Estimated by a model fitted to DFT

With surrogate r2SCAN+rVV10, we obtain for P6/mmm YB2(10-11) on P6222 TaGe2(10-11) a work of separation of 2.5 J/m².
With surrogate r2SCAN+rVV10, we obtain for I41/amd WB(001) on P63/mmc Zr(10-10) a work of separation of 4.76 J/m².
Calculations on tetragonal ZrH2 (101) on orthorhombic K2PtS2 (011) with surrogate r2SCAN+rVV10 (remark: this method failed a lab check: work of separation) yield a work of separation of 0.61 J/m².
With surrogate r2SCAN+rVV10, we obtain for monoclinic NbAs2 (001) on orthorhombic Ti3B4 (001) a work of separation of 3.22 J/m².
Calculations on P6/mmm HfB2(0001) on Pnma TiSi(001) with surrogate r2SCAN+rVV10 yield a work of separation of 3.86 J/m².
With surrogate r2SCAN+rVV10, we obtain for tetragonal Nb4O5 (101) on tetragonal K2PtCl4 (100) (remark: this method failed a lab check: work of separation) a work of separation of 1.01 J/m².
Calculations on Pm-3m CuAu3(110) on F-43m AlAs(110) with surrogate r2SCAN+rVV10 (remark: this method failed a lab check: work of separation) yield a work of separation of 1.81 J/m².
With surrogate r2SCAN+rVV10, we obtain for hexagonal Ti5Si3 (10-11) on rhombohedral RbLuSe2 (0001) (remark: this method failed a lab check: work of separation) a work of separation of 0.45 J/m².
Calculations on tetragonal CoGa3 (111) on trigonal Ti3O (0001) with surrogate r2SCAN+rVV10 yield a work of separation of 3.79 J/m².
Calculations on MoSi2-type TaNi2 (001) on tetragonal MoO2 (001) with surrogate r2SCAN+rVV10 yield a work of separation of 2.26 J/m².
Calculations on P4/mmm FePt(100) on R3c LiTaO3(11-20) with surrogate r2SCAN+rVV10 (remark: this method failed a lab check: work of separation) yield a work of separation of 1.75 J/m².
Calculations on cubic NbRuSb (110) on orthorhombic Ca2Ge (011) with surrogate r2SCAN+rVV10 yield a work of separation of 1.75 J/m².
With surrogate r2SCAN+rVV10, we obtain for P4mm BaTiO3(100) on R-3m KErS2(0001) a work of separation of 0.59 J/m².
Calculations on fcc Pt (111) on hexagonal YB2 (10-10) with surrogate r2SCAN+rVV10 yield a work of separation of 6.14 J/m².
With surrogate r2SCAN+rVV10, we obtain for the Cu (111)/Al-terminated Ti2AlC (0001) interface (remark: this method has passed no lab check, and failed one on pairs that react) a work of separation of 3.21 J/m².
With surrogate r2SCAN+rVV10, we obtain for hexagonal Mg (10-11) on hexagonal Sr (0001) a work of separation of 1.12 J/m².
Calculations on the Ag (001)/Bi2O3 (−101) interface with surrogate r2SCAN+rVV10 (remark: this method failed a lab check: a work of adhesion's change between two substrates) yield a work of separation of 0.8 J/m².
Calculations on bcc W (110) on tetragonal BaWO4 (101) with surrogate r2SCAN+rVV10 (remark: this method failed a lab check: work of separation) yield a work of separation of 0.66 J/m².
Calculations on tetragonal BaTiO3 (100) on tetragonal Cs2HgO2 (001) with surrogate r2SCAN+rVV10 yield a work of separation of 0.42 J/m².
With surrogate r2SCAN+rVV10, we obtain for the Sc (0001)/β-gallia-type Ga2O3 (100) interface (remark: this method failed a lab check: a work of adhesion's change between two substrates) a work of separation of 2.38 J/m².
Calculations on cubic TmMg (110) on C15 PrMg2 (110) with surrogate r2SCAN+rVV10 yield a work of separation of 1.87 J/m².
With surrogate r2SCAN+rVV10, we obtain for rock-salt ThSe (100) on orthorhombic LaYO3 (001) (remark: this method failed a lab check: work of separation) a work of separation of 1.18 J/m².
With surrogate r2SCAN+rVV10, we obtain for hexagonal Ti2AlC (0001) on fluorite ThO2 (110) (remark: this method failed a lab check: work of separation) a work of separation of 1.64 J/m².
With surrogate r2SCAN+rVV10, we obtain for cubic CoSi2 (110) on L12 CuAu3 (110) a work of separation of 2.56 J/m².
Calculations on rhombohedral CrCl3 (0001) on L-Mg2NF (001) with surrogate r2SCAN+rVV10 yield a work of separation of 0.33 J/m².
With surrogate r2SCAN+rVV10, we obtain for Pm-3m LiTl(110) on P-3m1 CaMg2Sb2(10-11) (remark: this method failed a lab check: work of separation) a work of separation of 0.69 J/m².
With surrogate r2SCAN+rVV10, we obtain for cubic ScAl3 (100) on cubic NbC (100) a work of separation of 1.91 J/m².
Calculations on P-3m1 Nd2O3(0001) on P41212 TeO2(110) with surrogate r2SCAN+rVV10 yield a work of separation of 0.99 J/m².
Calculations on Pm-3m PrB6(111) on P63/mmc WSe2(0001) with surrogate r2SCAN+rVV10 (remark: this method failed a lab check: work of separation) yield a work of separation of 0.42 J/m².
Calculations on pyrochlore Bi2Ru2O7 (111) on rhombohedral Bi2Te3 (0001) with surrogate r2SCAN+rVV10 (remark: this method failed a lab check: work of separation) yield a work of separation of 0.53 J/m².
With surrogate r2SCAN+rVV10, we obtain for R-3m B(01-12) on I4/mmm Ba4As2O(001) a work of separation of 1.89 J/m².
Calculations on tetragonal CuAlS2 (110) on orthorhombic BaZnOS (110) with surrogate r2SCAN+rVV10 yield a work of separation of 1.13 J/m².